ScRh3(100) on top of GaAs(100); ML-r²SCAN+rVV10 (remark: this method failed a lab check); work per unit area to separate the interface into two free surfaces: 3.65 J m⁻²